ML estimates for known or invented materials (not simulated directly).

* ML h-BN/Fe(100): ML-r²SCAN+rVV10 unrelaxed work of separation W_sep 0.8 J m⁻²
* ML WSSe (S side down)/Ni(100): ML-r²SCAN+rVV10 unrelaxed work of separation W_sep 1.5 J m⁻²
* ML α-In2Se3 (octahedral In down)/Td-WTe2: ML-r²SCAN+rVV10 unrelaxed work of separation W_sep 0.3 J m⁻²
* ML PdSe2/Cd(0001): ML-r²SCAN+rVV10 unrelaxed work of separation W_sep 0.5 J m⁻²
* ML Sb2Te3/W(100): ML-r²SCAN+rVV10 unrelaxed work of separation W_sep 4.4 J m⁻²
* ML Bi2Te3/Hf(0001): ML-r²SCAN+rVV10 unrelaxed work of separation W_sep 3.3 J m⁻²
* ML WSi2N4/ZrN(100): ML-r²SCAN+rVV10 unrelaxed work of separation W_sep 0.6 J m⁻²
* monolayer WSe2 on NbSe2: ML-r²SCAN+rVV10 unrelaxed work of separation W_sep 0.3 J m⁻²
* ML SnS2/Ag(110): ML-r²SCAN+rVV10 unrelaxed work of separation W_sep 0.9 J m⁻²
* ML HfSe2/Ti(11-20): ML-r²SCAN+rVV10 unrelaxed work of separation W_sep 2.8 J m⁻²
* ML BiOI/Zr(0001): ML-r²SCAN+rVV10 unrelaxed work of separation W_sep 1.2 J m⁻²
* ML MoTe2/1T-TaSe2: ML-r²SCAN+rVV10 unrelaxed work of separation W_sep 0.3 J m⁻²
* ML WSi2N4/TiTe2: ML-r²SCAN+rVV10 unrelaxed work of separation W_sep 0.3 J m⁻²
* ML PbI2/TiS2: ML-r²SCAN+rVV10 unrelaxed work of separation W_sep 0.2 J m⁻²
* ML MoS2/VN(100): ML-r²SCAN+rVV10 unrelaxed work of separation W_sep 0.7 J m⁻²
* monolayer Bi2Se3 on Tl(0001): ML-r²SCAN+rVV10 unrelaxed work of separation W_sep 0.5 J m⁻²
* monolayer WSSe (Se side down) on Sb(01-12): ML-r²SCAN+rVV10 unrelaxed work of separation W_sep 0.3 J m⁻²
* monolayer Bi2Te3 on Pt(110): ML-r²SCAN+rVV10 unrelaxed work of separation W_sep 2.7 J m⁻²
* ML InSe/CoSi2(110): ML-r²SCAN+rVV10 unrelaxed work of separation W_sep 0.6 J m⁻²
* ML MoSSe (Se side down)/Fe(110): ML-r²SCAN+rVV10 unrelaxed work of separation W_sep 1.4 J m⁻²
* ML GaS/AuIn2(111): ML-r²SCAN+rVV10 unrelaxed work of separation W_sep 0.3 J m⁻²
* ML MoS2/TiS2: ML-r²SCAN+rVV10 unrelaxed work of separation W_sep 0.3 J m⁻²
* ML PdS2/Zn(0001): ML-r²SCAN+rVV10 unrelaxed work of separation W_sep 0.5 J m⁻²
* ML antimonene/Ga(010): ML-r²SCAN+rVV10 unrelaxed work of separation W_sep 1.0 J m⁻²